Estimated by a model fitted to DFT

With ML-r2SCAN+rVV10, we obtain for tetragonal Ba<sub>2</sub>CaWO<sub>6</sub>(110) on orthorhombic SrHfO<sub>3</sub>(101) a work of separation of 2.72 J/m².
Calculations on Im-3m Li(100) on Fm-3m Li3Sb(100) with ML-r2SCAN+rVV10 (remark: this method failed a lab check: work of separation) yield a work of separation of 1.03 J/m².
With ML-r2SCAN+rVV10, we obtain for orthorhombic Cu<sub>2</sub>SnTe<sub>3</sub>(121) on hexagonal ScB<sub>2</sub>(11-20) a work of separation of 1.82 J/m².
With ML-r2SCAN+rVV10, we obtain for P6/mmm NdGa2(0001) on Immm Rb2PtS2(011) (remark: this method failed a lab check: work of separation) a work of separation of 1.01 J/m².
With ML-r2SCAN+rVV10, we obtain for AlB2-type YSi<sub>2</sub>(10-11) on rhombohedral RbNdSe<sub>2</sub>(0001) (remark: this method failed a lab check: work of separation) a work of separation of 0.26 J/m².
Calculations on P21/c As2Se3(010) on R-3m KDyS2(10-14) with ML-r2SCAN+rVV10 yield a work of separation of 0.36 J/m².
With ML-r2SCAN+rVV10, we obtain for cubic GaN(110) on monoclinic Ta<sub>2</sub>O<sub>5</sub>(110) a work of separation of 1.37 J/m².
Calculations on α-V<sub>2</sub>C(010) on monoclinic NbAs<sub>2</sub>(001) with ML-r2SCAN+rVV10 yield a work of separation of 3.93 J/m².
With ML-r2SCAN+rVV10, we obtain for SiO<sub>2</sub>(110) (rutile type) with an AgMg(110) overlayer (remark: this method failed a lab check: a work of adhesion's change between two substrates) a work of separation of 0.97 J/m².
Calculations on hexagonal C(0001) on orthorhombic IrSi(011) with ML-r2SCAN+rVV10 yield a work of separation of 0.4 J/m².
Calculations on Fm-3m Co2MnSi(111) on P-3m1 SiTe2(0001) with ML-r2SCAN+rVV10 yield a work of separation of 2.88 J/m².
Calculations on cubic LiZn(100) on cubic SiC<sub>2</sub>N<sub>4</sub>(100) with ML-r2SCAN+rVV10 (remark: this method failed a lab check: work of separation) yield a work of separation of 1.64 J/m².
With ML-r2SCAN+rVV10, we obtain for tetragonal CdSnAs<sub>2</sub>(110) on monoclinic As<sub>2</sub>Se<sub>3</sub>(010) a work of separation of 0.37 J/m².
With ML-r2SCAN+rVV10, we obtain for orthorhombic NiSi(001) on rhombohedral Y<sub>6</sub>WO<sub>12</sub>(01-12) (remark: this method failed a lab check: work of separation) a work of separation of 1.98 J/m².
Calculations on fcc Ag(111) on rhombohedral CuRhO<sub>2</sub>(01-12) with ML-r2SCAN+rVV10 (remark: this method failed a lab check: work of separation) yield a work of separation of 1.57 J/m².
Calculations on Fm-3m Ag(100) on P6222 NbGe2(0001) with ML-r2SCAN+rVV10 yield a work of separation of 2.1 J/m².